| Compound | Space group | Case | Functional | Result |
|---|---|---|---|---|
| Au2AlGa | R-3m | - | ML-r²SCAN | free-carrier plasma frequency 7.97 eV |
| TaFeSi | P-3m1 | pair of Fe_Ta and Ta_Fe antisite defects, charge: 0 | ML-r²SCAN | site-exchange energy for two neighboring atoms 1.47 eV |